| crystal | symmetry | case | functional | remark | result |
|---|---|---|---|---|---|
| MgS0.875Se0.125/Al0.75Ga0.25As on ZnSe(110) | - | - | ML-HSE06 + SOC | this method failed a lab check | barrier height for holes going from the first layer to the second layer -2.18 eV |
| Ca2SiO4 | Imma | - | ML-DFT (r2SCAN) | - | Tr(κ$_L$)/3 of the isotopically pure material at 300 K (BTE, r2SCAN functional) 6.4 W m⁻¹ K⁻¹ |
| tetragonal SrLaAgTe$_2$S | No. 81 | - | ML-r²SCAN+rVV10 | - | shear modulus 23.6 GPa |
| junction between Sr$_{0.5}$Pb$_{0.5}$SnO$_3$ and CaZr$_{0.25}$Ti$_{0.75}$O$_3$, coherently strained to (001)-oriented K$_{0.5}$Ag$_{0.5}$NbO$_3$ | - | - | an ML model of a dielectric-dependent hybrid + SOC | this method failed a lab check | barrier height for holes going from the first layer to the second layer 0.68 eV |
| triclinic BaNi$_8$Co$_3$(AsO$_4$)$_8$ | No. 1 | - | ML-r²SCAN+U | - | bulk modulus 107 GPa |
| monoclinic Cs$_2$SiSe$_3$ | No. 12 | interstitial H atom | an ML model of the study of a defect (r²SCAN+rVV10, against HSE06's band edges) | further charges may be stable | energy of formation of the defect with the Fermi energy at the gap centre, in the growth limit that favours it 1.57 eV |
| Ag/GaN(000$\bar{1}$) stack | - | - | ML-DFT (r2SCAN) | - | specific interface energy γ$_i$ 1.67 J/m2 |
| non-crystalline 64SnO2·19MgO·17SiO2 | - | - | ML-r²SCAN+rVV10 | a learned potential made the glass | gravimetric density 5.40 g/cm^3 |
| ruthenium in tantalum at 550 K | - | - | ML-DFT (r2SCAN) | - | free energy of grain boundary segregation -0.44 eV |
| orthorhombic Zr$_2$TiO$_6$ (010) | No. 70 | - | ML-DFT (r2SCAN) | - | E$_{vac}$ − E$_{VBM}$ 7.57 eV |
| monoclinic BaPb$_2$Cl$_6$ | No. 12 | - | ML-r²SCAN+rVV10 | - | predicted energy band gap 4.06 eV |
| Cs2RbZn12As6P3 | P21/c | - | ML-r²SCAN+rVV10 | - | shear modulus 31.6 GPa |